A neutral oxygen vacancy (V_{O}) in Tl2Mn3Si3O10 in C2/c, No. 15 (O-rich conditions) was studied in ML-r2SCAN+U, where its formation energy equals 5.14 eV. Within ML-r²SCAN, a neutral silicon vacancy (V_{Si}) in calcium iridium silicide CaIrSi2 in Cmcm, No. 63 (Si-rich conditions) is found to have a formation energy of 1.88 eV. A neutral lithium vacancy (V_{Li}) in Li-Mg compound Li8Mg3 in R-3m, No. 166 (Li-rich conditions) was studied in ML-r²SCAN, where its formation energy equals 0.57 eV. A neutral aluminum vacancy (V_{Al}) in Mg-Y-Pd-Al compound MgYPd4Al2 in P-6m2, No. 187 (Al-rich conditions) was studied in ML-r²SCAN, where its formation energy equals 2.56 eV.